β-InGaO3/β-Ga1.75Al0.25O3 interface, (010) orientation, at the in-plane lattice constant of β-Al0.25Ga1.75O3 / an ML model of a dielectric-dependent hybrid + SOC (remark: this method failed a lab check) / ΔEv (first layer relative to the second layer) 0.2 eV
a-Y0.6Hf0.4O1.7/4H-SiC interface / ML-r2SCAN with hybrid band edges (remark: a learned potential made the glass; this method failed a lab check) / ΔEc (insulator relative to the semiconductor) 0.4 eV
WSSe monolayer (S side down) on an Al (110) electrode / ML-r2SCAN+rVV10 / unrelaxed work of separation W_sep 0.6 J m-2
SrCo2Ag2 in No. 12 / ML-r2SCAN+rVV10 / modulus of elasticity in shear 27 GPa
PtBi/InP (001) Schottky junction / ML-r²SCAN / interfacial energy 0.5 J m-2
Au (111) deposited on La2SiO5 (−101) (X1 oxyorthosilicate structure) / ML-r2SCAN+rVV10 with HSE06 band edges / n-type Schottky barrier 3.7 eV
Tl2Pb2O3 in No. 12 / ML-r2SCAN+rVV10 / electron effective mass m* 0.4 m₀
amorphous Ge27Te28Se45 / ML-r²SCAN (remark: a learned potential made the glass) / zero-frequency dielectric constant 13
(0001)-oriented Fe2InSi2 surface in No. 164 / ML-BEEF-vdW, on RPBE's structures / E_ads of CO (BEEF-vdW) -0.9 eV
Nb3Rh/InP (110) Schottky junction / ML-r2SCAN with HSE06 band edges (remark: this method failed a lab check) / n-type Schottky barrier 0.3 eV
(0001)-oriented Ca3Ta4O12F2 surface in No. 166 / ML-r²SCAN / γ_surf 0.9 J m-2
Si15La32CrO72 in No. 143 / ML-HSE / predicted VBM–CBM gap 2.7 eV